Learned estimates of DFT results for possibly hypothetical materials.

crystal & theory & remark & result \\
\hline
a-S-As-Ge-Si (23 at.% As, 17 at.% Ge and 16 at.% Si, balance S) & ML-r2SCAN+D3 & a learned potential made the glass & estimated Eg excluding tail states 1.87 eV \\
amorphous silicon titanium aluminum oxide (Si0.77Ti0.17Al0.06O1.97) & ML-HSE06 & a learned potential made the glass & estimated electronic band gap taking tail states into account 4.87 eV \\
amorphous silicon yttrium aluminum oxide (Y/(Si+Y+Al) = 0.28, Al/(Si+Y+Al) = 0.14) & ML-HSE06 & a learned potential made the glass & estimated electronic band gap taking tail states into account 5.79 eV \\
amorphous lanthanum tantalum silicon yttrium oxide (Ta/(La+Ta+Si+Y) = 0.39, Si/(La+Ta+Si+Y) = 0.11, Y/(La+Ta+Si+Y) = 0.1) & ML-r2SCAN & a learned potential made the glass & estimated electronic band gap taking tail states into account 4.09 eV \\
amorphous Ta68Sr32 oxynitride with 22% N & ML-HSE06 & a learned potential made the glass & estimated electronic band gap taking tail states into account 3.74 eV \\
a-Te-As-Ta (14 at.% As and 9 at.% Ta, balance Te) & ML-r2SCAN+D3 & a learned potential made the glass & estimated Eg excluding tail states 0.94 eV \\
amorphous aluminum silicon lanthanum oxide (Si/(Al+Si+La) = 0.18, La/(Al+Si+La) = 0.18) & ML-r2SCAN & a learned potential made the glass & estimated electronic band gap taking tail states into account 4.25 eV \\
amorphous magnesium silicon lanthanum oxide (Si/(Mg+Si+La) = 0.32, La/(Mg+Si+La) = 0.3) & ML-r2SCAN & a learned potential made the glass & estimated electronic band gap taking tail states into account 4.28 eV \\